Calculated results with some random noise added

## alpha-alumina in #167, substitutional C impurity at the Al site paired with a substitutional Y impurity at the Al site
approximate HSE06 results
transition level below conduction band (+1/0): 3.39 eV

## BN in F-43m, B vacancy
approximate HSE06 results
transition level below conduction band (-1/-2): 2.42 eV

## rutile tin dioxide, substitutional N impurity at the O site paired with an interstitial H atom
approximate HSE06 results
remark: N_O–H_i(+5) may not be converged; the host may rearrange around N_O–H_i(+5)
transition level below conduction band (+5/+2): 2.39 eV